# Machine-learning estimates for known or invented materials (not first-principles results)

With ML-r2SCAN with HSE06 band edges, we obtain for WRh₃ in contact with Si(110) (remark: this method failed a lab check) an n-type barrier height of 0.62 eV. Calculations on a (001)-oriented surface of orthorhombic GaY (Cmcm) with an ML model of the study of adsorption in HSE06 (starting from r2SCAN's structures) yield an energy of hydrogen adsorption with the Heyd–Scuseria–Ernzerhof (HSE06) functional of -0.77 eV. With ML-DFT (r2SCAN), we obtain for amorphous germanium-tellurium-sulfur (28 at.% Ge, 35 at.% Te and 37 at.% S) (remark: a learned potential made the glass) a static dielectric constant ε0 of 13.0. Calculations on a (100)-oriented surface of monoclinic In₃Al₃BN₃ (P2₁/c) with ML-DFT (r2SCAN) yield an electron work function of 3.84 eV.